# A fitted model's guesses for possibly hypothetical materials

When orthorhombic Ir5RhW2 (Amm2, orthorhombic) is calculated with ML-r²SCAN, quasi-harmonic to first order, the direction-averaged linear expansion coefficient α_L(300 K) computed with the r2SCAN functional is 6.0 10⁻⁶/K.
We ran ML-r²SCAN, quasi-harmonic to first order on rhombohedral B4NSc3 (R-3m, rhombohedral) and found that its direction-averaged linear expansion coefficient α_L(300 K) computed with the r2SCAN functional is 6.6 10⁻⁶/K.
When monoclinic IrLu2Si2 (C2/m, monoclinic) is calculated with ML-r²SCAN, quasi-harmonic to first order, the direction-averaged linear expansion coefficient α_L(300 K) computed with the r2SCAN functional is 8.7 10⁻⁶/K.
When tetragonal GeS2 (I-42d, tetragonal) is calculated with ML-r2SCAN, the average linear thermal expansion coefficient at room temperature is 10.9 10⁻⁶/K.
We ran ML-r2SCAN on Mg3Ir4Sn (I4/mmm) and found that its average linear thermal expansion coefficient at room temperature is 9.3 10⁻⁶/K.
When trigonal Al6Cu5 (P-3m1, trigonal) is calculated with ML-r²SCAN, quasi-harmonic to first order, the direction-averaged linear expansion coefficient α_L(300 K) computed with the r2SCAN functional is 15.7 10⁻⁶/K.
We ran ML-r²SCAN, quasi-harmonic to first order on tetragonal C4Nb3W (I-4m2, tetragonal) and found that its direction-averaged linear expansion coefficient α_L(300 K) computed with the r2SCAN functional is 6.1 10⁻⁶/K.
When monoclinic As2BaLaNi4Si (Cm, monoclinic) is calculated with ML-r2SCAN, the average linear thermal expansion coefficient at room temperature is 12.9 10⁻⁶/K.
We ran ML-r²SCAN, quasi-harmonic to first order on orthorhombic GaN6Nb3 (Amm2, orthorhombic) and found that its direction-averaged linear expansion coefficient α_L(300 K) computed with the r2SCAN functional is 5.0 10⁻⁶/K.
We ran ML-r²SCAN, quasi-harmonic to first order on tetragonal BiCo4CuSr (I-4, tetragonal) and found that its direction-averaged linear expansion coefficient α_L(300 K) computed with the r2SCAN functional is 16.0 10⁻⁶/K.
When cubic Mn3NPd (Pm-3m, cubic) is calculated with ML-r2SCAN, the average linear thermal expansion coefficient at room temperature is 11.4 10⁻⁶/K.
We ran ML-r²SCAN, quasi-harmonic to first order on trigonal GaOsTi (P3m1, trigonal) and found that its direction-averaged linear expansion coefficient α_L(300 K) computed with the r2SCAN functional is 8.0 10⁻⁶/K.
We ran ML-r²SCAN, quasi-harmonic to first order on orthorhombic CeCr4O13Sr (Pnma, orthorhombic) and found that its direction-averaged linear expansion coefficient α_L(300 K) computed with the r2SCAN functional is 8.8 10⁻⁶/K.
When FeZn (Pm-3m) is calculated with ML-r²SCAN, quasi-harmonic to first order, the direction-averaged linear expansion coefficient α_L(300 K) computed with the r2SCAN functional is 14.5 10⁻⁶/K.
When orthorhombic B2Os2Y (Fddd, orthorhombic) is calculated with ML-r2SCAN, the average linear thermal expansion coefficient at room temperature is 4.8 10⁻⁶/K.
When Ca4PdO5 (P42/m) is calculated with ML-r²SCAN, quasi-harmonic to first order, the direction-averaged linear expansion coefficient α_L(300 K) computed with the r2SCAN functional is 12.0 10⁻⁶/K.
When tetragonal AlC3Y3 (I-4m2, tetragonal) is calculated with ML-r²SCAN, quasi-harmonic to first order, the direction-averaged linear expansion coefficient α_L(300 K) computed with the r2SCAN functional is 7.8 10⁻⁶/K.
When monoclinic BiLiZr (P21/m, monoclinic) is calculated with ML-r²SCAN, quasi-harmonic to first order, the direction-averaged linear expansion coefficient α_L(300 K) computed with the r2SCAN functional is 15.4 10⁻⁶/K.
We ran ML-r²SCAN, quasi-harmonic to first order on trigonal N3ScY2 (P-3m1, trigonal) and found that its direction-averaged linear expansion coefficient α_L(300 K) computed with the r2SCAN functional is 9.1 10⁻⁶/K.
When Ta6Ga7Ge2C5 (Cmmm) is calculated with ML-r²SCAN, quasi-harmonic to first order, the direction-averaged linear expansion coefficient α_L(300 K) computed with the r2SCAN functional is 8.9 10⁻⁶/K.
We ran ML-r²SCAN, quasi-harmonic to first order on cubic Ag6Cu2In2Zn3 (I-43m, cubic) and found that its direction-averaged linear expansion coefficient α_L(300 K) computed with the r2SCAN functional is 22.2 10⁻⁶/K.
We ran ML-r²SCAN, quasi-harmonic to first order on rhombohedral HfO6Sr2Zr (R3, rhombohedral) and found that its direction-averaged linear expansion coefficient α_L(300 K) computed with the r2SCAN functional is 7.4 10⁻⁶/K.
We ran ML-r²SCAN, quasi-harmonic to first order on rhombohedral Ga3O6Ru (R-3, rhombohedral) and found that its direction-averaged linear expansion coefficient α_L(300 K) computed with the r2SCAN functional is 7.5 10⁻⁶/K.
When tetragonal Mn2RuSn (I4/mmm, tetragonal) is calculated with ML-r2SCAN, the average linear thermal expansion coefficient at room temperature is 12.9 10⁻⁶/K.
When monoclinic Cu2O7V2 (C2, monoclinic) is calculated with ML-r²SCAN, quasi-harmonic to first order, the direction-averaged linear expansion coefficient α_L(300 K) computed with the r2SCAN functional is 4.7 10⁻⁶/K.
When cubic OTe3Zn4 (P-43m, cubic) is calculated with ML-r²SCAN+rVV10, the average linear thermal expansion coefficient at room temperature is 8.3 10⁻⁶/K.
When hexagonal Al9SiTa3 (P63/mmc, hexagonal) is calculated with ML-r2SCAN, the average linear thermal expansion coefficient at room temperature is 9.8 10⁻⁶/K.
We ran ML-r²SCAN+rVV10 on rhombohedral Sn (R-3m, rhombohedral) and found that its average linear thermal expansion coefficient at room temperature is 11.9 10⁻⁶/K.
When orthorhombic P4Pd7Y11Zn6 (Cmmm, orthorhombic) is calculated with ML-r²SCAN, quasi-harmonic to first order, the direction-averaged linear expansion coefficient α_L(300 K) computed with the r2SCAN functional is 12.9 10⁻⁶/K.
We ran ML-r²SCAN, quasi-harmonic to first order on Y3Mg2ZrSi3 (P-1) and found that its direction-averaged linear expansion coefficient α_L(300 K) computed with the r2SCAN functional is 10.5 10⁻⁶/K.
When Mg2TiO4 (I4/mmm) is calculated with ML-r²SCAN, quasi-harmonic to first order, the direction-averaged linear expansion coefficient α_L(300 K) computed with the r2SCAN functional is 11.2 10⁻⁶/K.
When cubic AgIn5O8 (F-43m, cubic) is calculated with ML-r2SCAN, the average linear thermal expansion coefficient at room temperature is 6.7 10⁻⁶/K.